Estimates, from a fitted model

# ML-estimated modulus of compression [GPa]; ML-estimated formation enthalpy [eV per atom]; ML-estimated average volume per atom [Å³/atom]
AlAs₂CrO₆: 70 -2.1 12.41
NbGa₀.₇₅B₁.₂₄: 201 -0.60 11.92
FH₈LiO₄: 24.6 -1.3 8.08
Ca₂.₇₈Y₀.₃₆F₀.₂₂ (space group Fm3̄m): 20.9 -0.34 39.4
KTa: 18.5 0.30 36.8
SrMnSi₁.₈₄Ge₀.₁₆O₆: 98 -3.0 12.33
Al₂Bi₂O₇Sr (space group I4/mmm): 74 -2.5 15.35
MnO₉S₂: 20.3 -1.2 13.67
Ni₂.₄₃₂Rh₀.₆₀₈Ga₀.₈₈Ta₀.₀₈ (space group Pm3̄m): 188 -0.34 12.03
CdB2O4 (space group I-4): 167 -2.4 9.56
CuF₄Li₂: 55 -2.6 10.25
Ba₀.₀₅Ca₀.₉₅: 17.2 -0.04 44.8
Ba₂Fe₂OZn₂: 46.9 -0.73 22.3
ClGd₃Mg₂O₁₈Sb₆: 92 -2.4 14.56
CGaW₂: 257 -0.06 12.99
CdRh: 149 -0.17 16.15
Ba₄MgNi (space group F4̄3m): 15.1 -0.10 42.7
H₆N₅: 10.8 0.08 8.67
BiCsTe₂: 26.2 -0.63 40.3
AgLaO₂: 94 -2.4 19.25
CaCdGe₂O₆: 104 -2.2 12.76
MoCo₀.₉Ni₀.₁N₂: 263 -0.28 9.62
Na₂O₉Se₄: 26.1 -1.2 14.95
Br₇CdCu₂Na (space group Fd3̄m): 18.5 -0.9 27.1
Al₂N₄Nd₃: 142 -1.5 14.73
Na2Co2O3: 86 -1.5 12.11
BNO₄: 18.3 -1.0 11.42
Au₂C₄FeN₄: 22.2 0.37 17.03
GeKSb: 29.4 -0.34 31.8
La2InRh2: 80 -0.74 23.3
GeLaPt₃: 140 -1.0 18.88
CGe₄N₆Y₂: 113 -0.66 13.84